crystal, functional, remark, electron barrier [eV]
Ag₃Sb on ZnSe(110), ML-r2SCAN with HSE06 band edges, this method failed a lab check, 1.17
YSn₃ on β-Ga₂O₃(100), ML-r2SCAN with HSE06 band edges, this method failed a lab check, 0.28
MoAl₅ on Ge(001), ML-r2SCAN with HSE06 band edges, this method failed a lab check, 0.53
ScCu on InGaAs2(110), ML-r2SCAN with HSE06 band edges, this method failed a lab check, -0.25
Pd₂B on O-terminated diamond(001), ML-r2SCAN with HSE06 band edges, this method failed a lab check, 2.85
HfNi₂Si₂ on Ga₂AsSb(110), ML-r2SCAN with HSE06 band edges, this method failed a lab check, 0.10
TiSb₂ on InGaP₂(001), ML-r2SCAN with HSE06 band edges, this method failed a lab check, 0.81
VB₂ on ZnO(0001), ML-r2SCAN with HSE06 band edges, this method failed a lab check, -0.43
"YTe on Si(001), with interfacial Ge", ML-r2SCAN with HSE06 band edges, this method failed a lab check, 0.32
ZrTe3 on ZnO(10-10), ML-r2SCAN with HSE06 band edges, this method failed a lab check, -0.04
Er3Si5 on c-BN(001), ML-r2SCAN with HSE06 band edges, this method failed a lab check; 4f levels left out, 3.35
α-FeSi₂ on GaN(0001), ML-r2SCAN with HSE06 band edges, this method failed a lab check, 0.74
PdBi₂ on Ga₂AsP(001), ML-r2SCAN with HSE06 band edges, this method failed a lab check, 1.21
Nb₆C₅ on Ge(111), ML-r2SCAN with HSE06 band edges, this method failed a lab check, 0.53
ReSi on AlGaN₂(0001), ML-r2SCAN with HSE06 band edges, this method failed a lab check, 1.15
WGe₂ on 6H-SiC(0001), ML-r2SCAN with HSE06 band edges, this method failed a lab check, 1.25
Hf₂Pd on InAlAs₂(110), ML-r2SCAN with HSE06 band edges, this method failed a lab check, 0.37
PdGe on GaN(101̄0), ML-r2SCAN with HSE06 band edges, this method failed a lab check, 1.18
W₅Si₃ on α-Ga₂O₃(0001), ML-r2SCAN with HSE06 band edges, this method failed a lab check, 0.63
NbSn2 on AlAs(001), ML-r2SCAN with HSE06 band edges, this method failed a lab check, 0.96
ScRh₃ on AlGaN₂(0001), ML-r2SCAN with HSE06 band edges, this method failed a lab check, 2.21
V₃Sb on SiGe(001), ML-r2SCAN with HSE06 band edges, this method failed a lab check, 0.64
LaPd₅ on InP(110), ML-r2SCAN with HSE06 band edges, this method failed a lab check, 0.35
VRh on CdZnTe₂(001), ML-r2SCAN with HSE06 band edges, this method failed a lab check, 0.83